a (110)-oriented RbSb(PO4)2 surface [P-4] (from the bulk band edges) was studied in ML-HSE06, where its IP equals 9.62 eV.
Within ML-HSE06, on the structure from r2SCAN, Gd3La5O12 [P21/m] is found to have a high-frequency dielectric constant (HSE06) of 3.84.
Ca2Pd15Cu2 [R-3m] was studied in ML-r²SCAN, where its estimated E_gap equals 0.00 eV.
Within ML-r2SCAN+rVV10, P28H18Cl6 [P-1] is found to have a hole mass of 3.5 m₀.
amorphous Ta43Si32Al25 oxide was studied in ML-r²SCAN (remark: a learned potential made the glass), where its estimated bandgap with tail states equals 3.74 eV.
Within ML-r2SCAN+rVV10 with HSE06 band edges, a film of Al(001) on rock salt-type SrO(001) is found to have an n-type barrier height of 1.36 eV.
Within ML-r2SCAN+rVV10, Fm-3m RbBr(110)/Pnnm RuAs2(010) (remark: this method failed a lab check) is found to have an ideal work of separation (W_sep) of 0.31 J m⁻².
Cr2Si [I4/mcm] was studied in ML-r²SCAN, where its bulk resistivity at room temperature equals 65 μΩ cm.